Estimated by a model fitted to DFT

ML-predicted r2SCAN+rVV10 run on P63/mmc Tc(10-11) on P-62m CaAgAs(10-10) (remark: this method failed a lab check: work of separation) finished: work of separation = 2.8 J/m²
ML-predicted r2SCAN+rVV10 run on neodymium hexaboride (111)/osmium(0001) finished: work of separation = 3.4 J/m²
ML-predicted r2SCAN+rVV10 run on zirconium disilicide (021)/AlInP2(100) [zincblende (110)] (remark: this method failed a lab check: work of separation) finished: work of separation = 1.4 J/m²
ML-predicted r2SCAN+rVV10 run on rhenium(0001)/tantalum arsenide (001) finished: work of separation = 5.3 J/m²
ML-predicted r2SCAN+rVV10 run on sodium bromide (100)/LiRhO2(10-14) finished: work of separation = 0.6 J/m²
ML-predicted r2SCAN+rVV10 run on Pd7Se2(10-1)/potassium sulfide (110) (remark: this method failed a lab check: work of separation) finished: work of separation = 1.1 J/m²
ML-predicted r2SCAN+rVV10 run on hafnium(10-11)/silica(100) (I-42d) (remark: this method failed a lab check: work of separation) finished: work of separation = 3.2 J/m²
ML-predicted r2SCAN+rVV10 run on β-W(111)/GST124(0001) (remark: this method failed a lab check: work of separation) finished: work of separation = 3.1 J/m²
ML-predicted r2SCAN+rVV10 run on vanadium diboride (10-11)/AlInP2(100) [zincblende (110)] (remark: this method failed a lab check: work of separation) finished: work of separation = 1.6 J/m²
ML-predicted r2SCAN+rVV10 run on niobium gallium carbide (0001)/lithium sulfide (111) (remark: this method failed a lab check: work of separation) finished: work of separation = 1.1 J/m²
ML-predicted r2SCAN+rVV10 run on HfRu(110)/wurtzite copper(I) iodide (10-10) (remark: this method failed a lab check: work of separation) finished: work of separation = 1.7 J/m²
ML-predicted r2SCAN+rVV10 run on silver(100)/barium zinc fluoride (010) (remark: this method failed a lab check: work of separation) finished: work of separation = 0.5 J/m²
ML-predicted r2SCAN+rVV10 run on Ag2BaSnSe4(001)/cesium zirconium chloride (110) finished: work of separation = 0.2 J/m²
ML-predicted r2SCAN+rVV10 run on F-43m CdTe(100) on Pn-3m SiC2N4(100) finished: work of separation = 1.3 J/m²
ML-predicted r2SCAN+rVV10 run on YPt2(100)/strontium(0001) finished: work of separation = 2.2 J/m²
ML-predicted r2SCAN+rVV10 run on CuAl(10-1)/argon(100) (remark: this method failed a lab check: work of separation) finished: work of separation = 0.2 J/m²
ML-predicted r2SCAN+rVV10 run on I4/mcm Ta2Si(101) on Pm-3n V3Sn(100) finished: work of separation = 4.6 J/m²
ML-predicted r2SCAN+rVV10 run on HfPdSn(100)/KHgF3(100) finished: work of separation = 3.5 J/m²
ML-predicted r2SCAN+rVV10 run on osmium(0001)/Ga4GeO8(20-1) (remark: this method failed a lab check: work of separation) finished: work of separation = 0.9 J/m²
ML-predicted r2SCAN+rVV10 run on SnF3(100)/Mg3NF3(100) finished: work of separation = 0.7 J/m²
ML-predicted r2SCAN+rVV10 run on Cmcm YGe3(001) on P63/mmc Ta3AlC2(0001) finished: work of separation = 3.5 J/m²
ML-predicted r2SCAN+rVV10 run on ZrGeTe4(010)/copper aluminum diselenide (110) finished: work of separation = 0.3 J/m²
ML-predicted r2SCAN+rVV10 run on MgAu(110)/pentamolybdenum trisilicide (100) finished: work of separation = 2.7 J/m²
ML-predicted r2SCAN+rVV10 run on molybdenum monocarbide (10−10) covered by tin(100) (remark: this method has passed no lab check, and failed one on pairs that react) finished: work of separation = 2 J/m²